Sc6Ga4O15 (C2/m), interstitial H, in the growth that favours it most | ML-r2SCAN with HSE06 band edges (remark: further charges may be stable) | ΔEf(q = +1) with the Fermi energy at the VBM -2.3 eV
Ga2TeS2 (Cc), H interstitial defect, defect formation energy minimized over growth conditions | ML-r2SCAN+rVV10 with HSE06 band edges (remark: further charges may be stable) | ΔEf(q = +1) with the Fermi energy at the VBM 0.0 eV
YSi3O5 (P212121), Y vacancy, in the growth that favours it most | ML-r2SCAN with HSE06 band edges (remark: further charges may be stable) | ΔEf(q = +1) with the Fermi energy at the VBM 3.5 eV
Mg2Si2AsP3 (C2), Cr at the Mg position, defect formation energy minimized over growth conditions | ML-r2SCAN with HSE06 band edges (remark: further charges may be stable) | ΔEf(q = +1) with the Fermi energy at the VBM 0.5 eV
YCuO2 (P63/mmc), Zn at the Y position, defect formation energy minimized over growth conditions | ML-r2SCAN with HSE06 band edges (remark: further charges may be stable) | ΔEf(q = +1) with the Fermi energy at the VBM 1.6 eV
La3LiSrSe7 (P63), F at the Se position, defect formation energy minimized over growth conditions | ML-r2SCAN+rVV10 with HSE06 band edges (remark: further charges may be stable) | ΔEf(q = +1) with the Fermi energy at the VBM 0.1 eV
TiSnO4 (Cm), Sb at the Sn position, defect formation energy minimized over growth conditions | ML-r2SCAN with HSE06 band edges (remark: further charges may be stable) | ΔEf(q = +1) with the Fermi energy at the VBM -3.0 eV
Ag2CdZn3Al2S8 (P1), Ni at the Cd position, defect formation energy minimized over growth conditions | ML-r2SCAN with HSE06 band edges (remark: further charges may be stable) | ΔEf(q = +1) with the Fermi energy at the VBM -0.1 eV